Estimates from a network trained on simulations for known or invented materials (not simulated directly).

With ML-r2SCAN with HSE06 band edges, we obtain for C on As's site in SrAgAsO4 (space group Cmcm) (remark: further charges may be stable) an acceptor ionization energy (-1/0) of 1.39 eV.

With ML-r2SCAN with HSE06 band edges, we obtain for Mg_B in KBH4 (space group P42/nmc) (remark: further charges may be stable) an acceptor ionization energy (-1/0) of 4.24 eV.

With ML-DFT-HSE06, we obtain for Vac_Se in WSe2 (space group P63/mmc) (remark: further charges may be stable) an acceptor ionization energy (-1/0) of 1.16 eV.

Calculations on Vac_Na in NaPrSe2O8 (space group P-1) with ML-r2SCAN with HSE06 band edges (remark: further charges may be stable; 4f levels left out) yield an acceptor ionization energy (-1/0) of 1.49 eV.